Rough figures, taken from calculations and perturbed at random

approximate HSE06 predicts that substitutional S on the N sublattice next to interstitial N in wurtzite AlN (remark: the host may rearrange around S_N–N_i(+2)) has a complex binding energy for total charge +2 of -1.03 eV.
approximate r2SCAN gives the +2 state of interstitial C atoms in wurtzite ZnO an energy barrier for diffusion (excluding formation) (within the (0 0 1) plane) of 1.43 eV.
approximate HSE06 predicts that the Si monovacancy next to an extra H atom between lattice sites in 3C-SiC (remark: v_Si–H_i can rearrange into a lower defect; v_Si can rearrange into a lower defect) has a binding energy evaluated at mid-gap of 3.47 eV.
approximate HSE06 predicts that the Ba-on-Hf substitution directly beside Sc at a site normally held by Hf in monoclinic HfO2 (remark: the host may rearrange around Ba_Hf–Sc_Hf(0); the host may rearrange around Ba_Hf–Sc_Hf(-1)) has an energy of the 0/-1 transition above the valence band top of 0.8 eV.
approximate HSE06 gives the C_Al-Ga_Al pair in α-Al2O3 (remark: C_Al–Ga_Al(-1) has rearranged away from the named sites; C_Al–Ga_Al(-4) has rearranged away from the named sites; the host may rearrange around C_Al–Ga_Al(-4); C_Al–Ga_Al(-4) may not be converged) a -1/-4 ionization level above the VBM of 6.14 eV.
approximate HSE06 gives a complex of substitutional Ca on the Ga sublattice and a V_Ga vacancy in monoclinic Ga2O3 (remark: Ca_Ga–v_Ga(0) can rearrange into a lower defect; Ca_Ga–v_Ga can rearrange into a lower defect; v_Ga(+1) can rearrange into a lower defect; the host may rearrange around v_Ga(+1); v_Ga can rearrange into a lower defect) a charge-conserving binding energy for Ca_Ga(-1) + v_Ga(+1) → Ca_Ga–v_Ga(0) of 0.72 eV.
approximate r2SCAN gives the Pt interstitial with charge +2 in HfZrO4 [Pc] (ordered ferroelectric) a migration barrier (along [1 0 0]) of 2.35 eV.
approximate HSE06 predicts that the nearest-neighbour configuration of the O monovacancy and an interstitial H atom in InGaZnO4 [P2/m] (an ordered alloy) (remark: v_O–H_i(+3) may not be converged) has a transition level below conduction band (+3/+1) of 1.31 eV.
approximate HSE06 predicts that P on N's site next to interstitial Ga in wurtzite GaN [P63mc] has an equilibrium binding energy at mid-gap of 0.53 eV.
approximate HSE06 predicts that a complex of a Ge atom occupying a Si site and a Na interstitial in quartz (SiO2) [P3221] (remark: the host may rearrange around Ge_Si–Na_i(-1)) has a transition level above valence band (+1/-1) of 5.34 eV.
approximate HSE06 gives N on O's site next to Y on La's site in hexagonal La2O3 [P-3m1] (remark: the host may rearrange around N_O–Y_La(+5); N_O–Y_La(+5) may not be converged; the host may rearrange around N_O–Y_La(+4)) a +5/+4 level relative to the VBM of 0.89 eV.
approximate HSE06 gives a nearest-neighbor pair of a H atom at an interstitial site and a H interstitial in zinc-blende GaP an equilibrium binding energy at mid-gap of 2.14 eV.
approximate HSE06 predicts that a nearest-neighbor pair of a missing O atom and N at an O site in monoclinic ZrO2 [P21/c] (remark: N_O–v_O(+6) may not be converged) has a +6/+4 charge-state transition energy above the VBM of 1.52 eV.
approximate HSE06 predicts that Te occupying one As site adjacent to a vacancy on the In sublattice in In0.5Ga0.5As, with In and Ga in alternate (001) planes (the real alloy is mostly random) (remark: v_In can rearrange into a lower defect) has a E_B (neutral) of 1.78 eV.
approximate HSE06 gives C on As's site next to C on As's site in zinc-blende BAs a binding energy (positive if they attract) (C_As(-1) + C_As(-1) → C_As–C_As(-2)) of -0.64 eV.
approximate HSE06 predicts that the Be_In-P_In complex in zinc-blende InP has a thermodynamic 0/-1 level above the valence band of 1.16 eV.
approximate HSE06 predicts that aluminum in place of one silicon atom next to substitutional nitrogen on the oxygen sublattice in HfSiO4 [I41/amd] (remark: Al_Si–N_O(+6) has rearranged away from the named sites; Al_Si–N_O(+6) may not be converged; Al_Si–N_O(+4) has rearranged away from the named sites) has a position of the +6/+4 level above the VBM of 0.49 eV.
approximate HSE06 gives a nearest-neighbor pair of a Ti_Si substitution and B replacing a Si atom in β-Si3N4 a -1/-2 thermodynamic level (from VBM) of 3.9 eV.
approximate HSE06 gives substitutional Ge on the Si site and a single Cu interstitial on neighbouring sites in diamond cubic Si [Fd-3m] a pair binding energy at total charge 0 of -0.22 eV.
approximate HSE06 gives a nearest-neighbor pair of oxygen on the selenium site and niobium substituting for tungsten in 2H-WSe2 [P63/mmc] an association energy for Nb_W(-1) + O_Se(0) + h⁺ → Nb_W–O_Se(0) of 0.77 eV.
approximate HSE06 predicts that diffusing B interstitials with charge +1 in zinc-blende ZnTe has a kinetic barrier to long-range diffusion (in all three dimensions) of 1.44 eV.